Compound & Theory & Intergranular segregation free energy [eV] \\
\hline
Cu(Sc) alloy at 550 K & ML-DFT-r2SCAN & -0.83 \\
Ni(H) alloy at 400 K & ML-DFT-r2SCAN & -0.32 \\